# Output of a DFT surrogate for real and hypothetical materials (not calculations)

[ML-r²SCAN] cubic YbSi (space group Pm-3m): interband imaginary permittivity ε″ at 1.5 eV = 16
[ML-r²SCAN] rhombohedral CaAg4ZnSb2 (space group R-3m): reflectivity at 633 nm = 56 %
[ML-r²SCAN] monoclinic zinc molybdenum oxide (space group P21/c): C66 = 26 GPa
[ML-HSE06+SOC] GaAsSb (Sb fraction 0.75)/In0.1875Al0.8125As0.25Sb0.75 heterostructure, coherently strained to (001)-oriented InAs: estimated band gap E_g of In0.1875Al0.8125As0.25Sb0.75 = 1.5 eV
[ML-r²SCAN] orthorhombic Cu2Nb2O7 (space group Fdd2), calculated at 300 K: phonon frequency below which 50% of the heat is carried = 58 cm^-1
[ML-r2SCAN with HSE06 band edges] CaBi2Ta2O9 (space group Cmc21), Eu on Bi's site, in the growth that favours it most (remark: further charges may be stable): ΔE_f(q = +1) with the Fermi energy at the VBM = -0.5 eV
[ML-r2SCAN+rVV10] C20H20Br4O8 (space group P-1): estimated rate of change of the minimum vertical gap with the natural logarithm of volume = 1.5 eV
[ML-r²SCAN] orthorhombic Pd3Ni2Al (space group Cmmm): ρλ along the worst axis = 15 ×10⁻¹⁶ Ω m²
[ML-r²SCAN] La2Mg4CuPt (space group Amm2): B = 54 GPa
[ML-r²SCAN] tetragonal TaSn2PtAs (space group P4/mmm): quasi-static Q_LSPR (−ε_1/ε_2) at 633 nm = 0.1
[ML-r2SCAN+rVV10] monoclinic Ca2ScSbN4 (space group P2/c): magnetic moment per atom = 0.00 μB per atom
[ML-r²SCAN] trigonal Na2Ti3CSeN2 (space group P-3m1): solar absorptance at zero transmittance = 60 %
[ML-r2SCAN+U] triclinic CuGa4V2O10 (space group P1): C33 = 303 GPa
[ML-r²SCAN] orthorhombic CuPt2AlO6 (space group Cmmm): saturation magnetization = 0.01 T
[ML-r²SCAN] rhombohedral BiMg2GaO6 (space group R3): maximum harvesting FOM (e_31,f)²/(ε_0ε_r) = 1.8 GPa
[ML-HSE06+SOC] AlGaSb (Al fraction 0.4375)/GaAsP (P fraction 0.125) heterostructure, coherently strained to (001)-oriented GaSb: estimated band gap E_g of Al0.4375Ga0.5625Sb = 1.1 eV